# Approximate values from a learned model for known or invented materials

Q: What does ML-r2SCAN+rVV10 give for non-crystalline ZnO-TiO₂-Al₂O₃ (28.4 mol% TiO₂ and 13.6 mol% Al₂O₃, balance ZnO) (remark: a learned potential made the glass)?
A: The material density is 4.48 g/cc.

Task: estimate the ML-r2SCAN+rVV10 with HSE06 band edges result for orthorhombic barium magnesium fluoride (010)/tetragonal copper indium diselenide (103).
Answer: valence band offset (BaMgF₄ relative to CuInSe₂) -5.14 eV

Task: estimate the ML-r²SCAN result for hexagonal Sr₂Au₆Si₃ [P6̄2m].
Answer: shear modulus 24.4 GPa

Task: estimate the ML-HSE06 with spin–orbit coupling result for the ZnS₀.₀₆₂₅Se₀.₈₇₅Te₀.₀₆₂₅–Al₀.₃₇₅Ga₀.₆₂₅As₀.₉₃₇₅Sb₀.₀₆₂₅ heterointerface, strained to GaAs (110) (remark: this method failed a lab check).
Answer: conduction band offset (Al₀.₃₇₅Ga₀.₆₂₅As₀.₉₃₇₅Sb₀.₀₆₂₅ relative to ZnS₀.₀₆₂₅Se₀.₈₇₅Te₀.₀₆₂₅) 0.27 eV

Task: estimate the ML-r2SCAN with HSE06 band edges result for O-site Cl in orthorhombic TiO₂ [Pbca] (in the growth limit that most favours this defect) (remark: further charges may be stable).
Answer: defect formation enthalpy with the Fermi energy at midgap 0.37 eV

Q: What does ML-r²SCAN give for the a-SiO₂/a-HfO₂ interface with Ti–P oxide interlayer (cation ratio 75:25) (remark: a learned potential made the glass; this method failed a lab check; the HfO2 is largely crystalline)?
A: The V_t shift is -0.207 V.

Task: estimate the ML-r²SCAN result for a crystalline WAlN₂ gate on zirconia, with 7 interfacial O atoms per nm² (remark: a learned potential made the glass).
Answer: rigid work of separation 4.83 J/m2

Task: estimate the ML-r2SCAN with HSE06's shift result for amorphous As20Ge6Sn74 (remark: a learned potential made the glass; this method failed a lab check).
Answer: estimated Tauc gap 0.30 eV

Q: What does ML-r²SCAN give for the (001) surface of Li3BaGe2 [C2/m]?
A: The γ_surf is 0.48 J/m2.

Task: estimate the ML-HSE06 result for monoclinic GaSb(AuO₃)₂ [C2].
Answer: estimated energy gap 1.32 eV

Q: What does an ML model of a dielectric-dependent hybrid with spin–orbit coupling give for the lead titanate–KTa₀.₅Nb₀.₅O₃ heterointerface, strained to SrTiO₃ (001) (remark: this method failed a lab check)?
A: The valence band offset (PbTiO₃ relative to KTa₀.₅Nb₀.₅O₃) is 1.24 eV.

Q: What does ML-r²SCAN give for orthorhombic VPtAs [Pnma]?
A: The shear modulus is 53 GPa.